Surrogate-model predictions

surrogate HSE06 gives the first-neighbour pair formed by an interstitial Na atom and one O atom in an interstitial position in 4H-SiC a binding energy with the Fermi level at the valence band's top of 0.36 eV. estimated HSE06 predicts that Te on the O sublattice paired with P substituting for Hf at nearest-neighbour distance in HfO2 [Pca21] has a binding energy of the complex formed via P_Hf(+1) + Te_O(+4) → P_Hf–Te_O(+5) of 1.52 eV.